Learned estimates of DFT results for real and hypothetical materials:

Task: estimate the ML-r²SCAN result for La<sub>2</sub>BeGe<sub>2</sub>Ir<sub>3</sub>Pd<sub>5</sub> [Pbam].
Answer: rms band velocity at the Fermi level 3.9 ×10⁵ m/s